Estimates, from a fitted model

For each compound: ML-estimated static dielectric constant ε(0); ML-estimated bulk modulus [GPa]; ML-estimated formation energy [eV/atom]; ML-estimated band gap [eV]; ML-estimated elastic modulus [GPa]
NiC4O4N3K3, 5.1 28.2 -0.97 3.53 33.6
Ba4YB3O10, 11.7 76 -3.22 5.54 88
Rb3GeNi2Cl9, 6.3 19.2 -1.54 2.10 23.6
Na2Ir0.94Ru0.06O3, 12.8 89 -1.44 0.43 95
KAgBr2, 8.4 22.8 -1.26 3.63 22.7
Si0.98Au0.02, 13.1 93 -0.01 0.96 135
Zn0.55Mg0.45O, 7.6 132 -2.40 4.34 138
Pm-3m CsBaF3, 9.6 37.0 -3.64 9.84 43.6
LiSn3Br13, 6.4 10.4 -0.91 2.89 14.3
Ca3Lu2O6, 20.3 114 -3.54 5.63 165
Zn(P19O29)2, 5.2 14.7 -1.81 4.83 27.3
ZrP22, 15.2 31.6 -0.15 0.76 62
DyAl3Y4O12, 13.6 173 -3.79 6.42 228
LaTbO3, 27.8 143 -3.81 5.25 172
ErCo2O5, 14.3 174 -2.09 1.11 203
SI4, 7.4 9.8 0.08 1.62 13.8
Ba1.8Sr0.2NbInPr0.036O6.05, 30.6 147 -2.95 3.64 202
KBiTeI2, 23.6 17.5 -0.77 0.89 22.9
SrSn(GeO3)3, 8.7 104 -2.19 4.64 113
Li7AsCNO4, 7.6 44.2 -1.65 4.12 69
Ca3H16C6O20, 5.2 33.2 -1.46 4.86 42.3
Co0.6Mn0.4Cr2O4 (Fd-3m, cubic), 10.9 206 -2.20 2.64 195
Zn4.8GaSn1.2O8, 9.4 145 -1.87 3.07 135
Ba4PSbO, 29.7 38.8 -1.66 1.01 54